Surrogate-model predictions

Task: estimate the surrogate r2SCAN+rVV10 result for tetragonal Cr5B3(001) covered by orthorhombic Ir2Si(001).
Answer: separation work 5.28 J/m^2

Q: What does surrogate r2SCAN+rVV10 give for cubic CdS(110) covered by monoclinic ZrS3(001)?
A: The separation work is 0.24 J/m^2.

Q: What does surrogate r2SCAN+rVV10 give for Ga(010) on Re-ended ReB2(0001) (rhenium diboride structure) (remark: this method has passed no lab check, and failed one on pairs that react)?
A: The ideal work of separation (W_sep) is 3.63 J/m^2.

Task: estimate the surrogate r2SCAN+rVV10 result for orthorhombic CuTe(001) covered by hexagonal NbB2(0001).
Answer: separation work 2.2 J/m^2

Task: estimate the surrogate r2SCAN+rVV10 result for tetragonal MnIr(112) covered by tetragonal Cr5B3(001).
Answer: separation work 5.35 J/m^2

Task: estimate the surrogate r2SCAN+rVV10 result for monoclinic As2Te3(001) covered by orthorhombic W2C(101) (remark: this method failed a lab check: work of separation).
Answer: separation work 2.71 J/m^2

Q: What does surrogate r2SCAN+rVV10 give for Fm-3m PbF2(110) on I4/mmm Cs2HgO2(001)?
A: The separation work is 0.24 J/m^2.

Q: What does surrogate r2SCAN+rVV10 give for hexagonal KSnAs(10-10) covered by cubic NbO(100) (remark: this method failed a lab check: work of separation)?
A: The separation work is 1.95 J/m^2.